Rough figures, taken from calculations and perturbed at random.

Approximate DFT-HSE06 predicts the impurity energy difference (Al0.25Ga0.75N bulk minus GaN bulk) for iron sitting on aluminum or gallium sites where the Al0.25Ga0.75N layer meets the underlying GaN(0001) (2.85×10¹⁴/cm²) to be about 0.0 eV.
For the binding energy for neutral pair from neutral constituents (> 0 is attractive) of a carbon–scandium defect pair (C_{i}–Sc_{Si}) in 4H-SiC, approximate DFT-HSE06 yields about 1.55 eV.
The approximate DFT-HSE06 functional places the transition level ε(−/2−) measured from the VBM for a scandium–boron defect pair (Sc_{Mg}–B_{Mg}) in rock-salt MgO (remark: B_Mg–Sc_Mg(-2) has rearranged away from the named sites) at 6.15 eV.
For the valence band offset (La0.5Bi0.5AlO3 relative to SrZr0.5Ge0.5O3) for the La0.5Bi0.5AlO3/SrZr0.5Ge0.5O3 interface on LSAT(001), the approximate dielectric-dependent hybrid + SOC value is 0.7 eV.
[approximate r2SCAN+rVV10] The unrelaxed separation energy per unit area for monolayer BiOI on Cr(110) is about 1.0 J/m2.
[approximate DFT-HSE06] The binding energy for neutral pair from neutral constituents (> 0 is attractive) for Sb on Si's site next to a vacancy of Ge in zinc-blende SiGe (F-43m, an ordered alloy) (remark: Sb_Si–v_Ge(0) can rearrange into a lower defect; Sb_Si–v_Ge can rearrange into a lower defect; v_Ge(0) can rearrange into a lower defect) is 2.30 eV.
